Values estimated by a neural network for known or invented materials.

compound; space group; method; ionization potential [eV]
MnFe₃S₄(100) surface; P4̄3m; ML-r2SCAN+rVV10; 4.85